Machine-learning estimates for real and hypothetical materials

Formula	Space group	Functional	Mean linear thermal expansion coefficient at room temperature from r2SCAN [10⁻⁶/K]
Ba₃Ga₂O₆	I4/mmm	ML-r2SCAN, quasi-harmonic to first order	13.0